Rough figures, taken from calculations and perturbed at random

{"compound": "m-HfO2", "system": "Ti_Hf-V_O pair", "method": "approximate HSE06", "binding energy of the complex formed via Ti_Hf(-1) + v_O(0) → Ti_Hf–v_O(-1) [eV]": 0.05}
{"compound": "hexagonal GaN", "system": "nearest-neighbor pair of a N interstitial and B substituting for Ga", "method": "approximate HSE06", "binding energy (positive if they attract) (B_Ga(0) + N_i(-1) → B_Ga–N_i(-1)) [eV]": 1.57}